Surrogate-model predictions

compound  theory  interface separation energy [J m-2]
SrMg(100) [Pm-3m] covered by Mo3Al2C(100) [P4_132]  ML-r²SCAN+rVV10  2.7